1. Y₂Ir₃Si₅ [Ibam, orthorhombic]: ML-r²SCAN reflectance (550 nm) 39.4 %
2. LaPdSb2 [P4/nmm]: ML-r2SCAN+rVV10 reflectance (550 nm) 41.6 %
3. Ba₂Ca₂Cu₃ [C2/m, monoclinic]: ML-r²SCAN reflectance (550 nm) 57.4 %
4. GaSc2Pd9 [R-3m]: ML-r²SCAN reflectance (550 nm) 60.2 %
5. Ti₂ZnC MAX phase: ML-r²SCAN reflectance (550 nm) 38.1 %
6. ScAg9Sb4Pd8Pt [P21]: ML-r²SCAN reflectance (550 nm) 53.9 %
7. Y₆Zn₉Cu₄Ni₂ [C2/m, monoclinic]: ML-r²SCAN reflectance (550 nm) 59.7 %
8. Y₄Sb₂AsTe [P2/m, monoclinic]: ML-r²SCAN reflectance (550 nm) 34.7 %
9. Ti₄RhGa₃ [P4/mmm, tetragonal]: ML-r²SCAN reflectance (550 nm) 51.8 %
10. Sr₈HfFe₄Ge₃ [F4̄3m, cubic]: ML-r²SCAN reflectance (550 nm) 44.8 %
11. La₂Pd₄CuAg₃ [P4̄m2, tetragonal]: ML-r²SCAN reflectance (550 nm) 49.2 %
12. Sc₄NiAgAu₂ [R3̄m, rhombohedral]: ML-r²SCAN reflectance (550 nm) 35.0 %
13. Ba₂₁NiBr₇N₅ [R3̄m, rhombohedral]: ML-r2SCAN+rVV10 reflectance (550 nm) 22.0 %
14. Ba₈VGa₂ [C2/m, monoclinic]: ML-r²SCAN reflectance (550 nm) 52.5 %
15. Zr₃SbBi [Cmmm, orthorhombic]: ML-r²SCAN reflectance (550 nm) 48.0 %
16. Co₂Au₄GaZr [R3̄m, rhombohedral]: ML-r²SCAN reflectance (550 nm) 57.2 %